Machine-learning estimates, not calculations

When a hexagonal MoN(10-10)/monoclinic Gd3BiO3(100) junction is calculated with surrogate r2SCAN+rVV10 (remark: this method failed a lab check: work of separation), the work per unit area to separate the interface into two free surfaces is 2.1 J m-2.

We ran surrogate r2SCAN+rVV10 on a fcc Cu(100)/orthorhombic Ir2Si(100) junction and found that its work per unit area to separate the interface into two free surfaces is 3.67 J m-2.

When I-42d CuGaS2(110) on F-43m AgI(110) is calculated with surrogate r2SCAN+rVV10, the work per unit area to separate the interface into two free surfaces is 0.34 J m-2.

We ran surrogate r2SCAN+rVV10 on Pnma TiSi(001) on Pmc21 AlGaN2(100) [wurtzite (11-20)] (remark: this method failed a lab check: work of separation) and found that its work per unit area to separate the interface into two free surfaces is 1.69 J m-2.

We ran surrogate r2SCAN+rVV10 on Pm-3m Ni3Ge(110) on Fm-3m Cu(111) and found that its work per unit area to separate the interface into two free surfaces is 3.69 J m-2.

When Fm-3m TaC(100) on I4/mmm La2O2Te(103) is calculated with surrogate r2SCAN+rVV10 (remark: this method failed a lab check: work of separation), the work per unit area to separate the interface into two free surfaces is 1.06 J m-2.

When a t-HfO2(001)/rhombohedral Ge4As2Te7(0001) junction is calculated with surrogate r2SCAN+rVV10, the work per unit area to separate the interface into two free surfaces is 0.35 J m-2.

When Fm-3m Cu(111) on P-3m1 Sm2O2S(01-11) is calculated with surrogate r2SCAN+rVV10 (remark: this method failed a lab check: work of separation), the work per unit area to separate the interface into two free surfaces is 0.98 J m-2.

When a CrB-type TaB(010)/cubic MgAu(111) junction is calculated with surrogate r2SCAN+rVV10, the work per unit area to separate the interface into two free surfaces is 3.32 J m-2.

When a tetragonal NbP(001)/cubic InSb(100) junction is calculated with surrogate r2SCAN+rVV10 (remark: this method failed a lab check: work of separation), the work per unit area to separate the interface into two free surfaces is 2.96 J m-2.

When Fm-3m HfN(100) on P63/mmc Os(10-10) is calculated with surrogate r2SCAN+rVV10, the work per unit area to separate the interface into two free surfaces is 4.11 J m-2.

When a cubic MgTe2(100)/rhombohedral GeTe(11-20) junction is calculated with surrogate r2SCAN+rVV10, the work per unit area to separate the interface into two free surfaces is 0.33 J m-2.

When an ε-GaSe(0001)/cubic C(111) junction is calculated with surrogate r2SCAN+rVV10, the work per unit area to separate the interface into two free surfaces is 0.96 J m-2.

We ran surrogate r2SCAN+rVV10 on a fcc Cu(100)/C49 ZrSi2(010) junction and found that its work per unit area to separate the interface into two free surfaces is 4.19 J m-2.

We ran surrogate r2SCAN+rVV10 on the Hf(0001)/FeB-structured TiSi(110) interface (remark: this method has passed no lab check, and failed one on pairs that react) and found that its reversible work per unit area to separate the interface into two free surfaces is 3.22 J m-2.

We ran surrogate r2SCAN+rVV10 on Fm-3m NdSe(100) on P-6m2 WN(0001) and found that its work per unit area to separate the interface into two free surfaces is 3.45 J m-2.

When a monoclinic Pd5B2(100)/cubic YbHg(110) junction is calculated with surrogate r2SCAN+rVV10, the work per unit area to separate the interface into two free surfaces is 3.34 J m-2.

When a monoclinic Cu6Sn5(001)/orthorhombic YCrO3(001) junction is calculated with surrogate r2SCAN+rVV10 (remark: this method failed a lab check: work of separation), the work per unit area to separate the interface into two free surfaces is 1.13 J m-2.

We ran surrogate r2SCAN+rVV10 on P42/mnm RuO2(100) on Im-3m Mo(110) and found that its work per unit area to separate the interface into two free surfaces is 4.8 J m-2.

We ran surrogate r2SCAN+rVV10 on a cubic ZnSe(110)/cubic GaP(100) junction and found that its work per unit area to separate the interface into two free surfaces is 0.61 J m-2.

When an orthorhombic ScGe(111)/rhombohedral MgAl2Se4(0001) junction is calculated with surrogate r2SCAN+rVV10 (remark: this method failed a lab check: work of separation), the work per unit area to separate the interface into two free surfaces is 0.35 J m-2.

When a trigonal Ta2C(01-11)/trigonal MgCl2(0001) junction is calculated with surrogate r2SCAN+rVV10 (remark: this method failed a lab check: work of separation), the work per unit area to separate the interface into two free surfaces is 0.31 J m-2.

When P4/mmm CuAu(101) on Pnma MoO3(100) is calculated with surrogate r2SCAN+rVV10 (remark: this method failed a lab check: work of separation), the work per unit area to separate the interface into two free surfaces is 0.62 J m-2.

We ran surrogate r2SCAN+rVV10 on Pnma LaYO3(110) on P63/mmc K3As(0001) and found that its work per unit area to separate the interface into two free surfaces is 1.11 J m-2.